Estimates for ideal, clean interfaces

compound & method & remark & ideal work of separation [J/m2] \\
\hline
I4/mmm Pt2Si(112) on R-3c Ni3C(10-14) & ML-predicted r²SCAN+rVV10 & - & 3.81 \\
P-6m2 WC(11-20) on Pnnm PtGe2(110) & ML-predicted r²SCAN+rVV10 & - & 3.02 \\
Cmcm ZrSi2(001) on P6/mmm SrAg5(10-10) & ML-predicted r²SCAN+rVV10 & - & 1.8 \\
V6C5(0001) [P3112] deposited on RuTe2(111) [Pa-3] & ML-predicted r²SCAN+rVV10 & this method failed a lab check: work of separation & 2.8 \\
LaCd(110) [Pm-3m] deposited on ZrOS(110) [P213] & ML-predicted r²SCAN+rVV10 & this method failed a lab check: work of separation & 1.89 \\
Pd3Sn(111) [Pm-3m] deposited on Pb(110) [Fm-3m] & ML-predicted r²SCAN+rVV10 & - & 1.95 \\
NbPd3(001) [I4/mmm] deposited on GdScO3(100) [Pnma] & ML-predicted r²SCAN+rVV10 & this method failed a lab check: work of separation & 2.43 \\
P63/mmc Cr2AlC(0001) on R-3m NaInSe2(10-11) & ML-predicted r²SCAN+rVV10 & this method failed a lab check: work of separation & 2.28 \\
Y4C5(100) [Pbam] deposited on ZrMo2(100) [Fd-3m] & ML-predicted r²SCAN+rVV10 & - & 2.42 \\
W2C(010) [Pbcn] deposited on Ge2As2Te5(0001) [P-3m1] & ML-predicted r²SCAN+rVV10 & this method failed a lab check: work of separation & 2.01 \\
Im-3m W(111) on P4/mbm Hf3Si2(111) & ML-predicted r²SCAN+rVV10 & - & 4.56 \\
Zr3Si(110) [P42/n] deposited on AlAs(110) [F-43m] & ML-predicted r²SCAN+rVV10 & this method failed a lab check: work of separation & 2.63 \\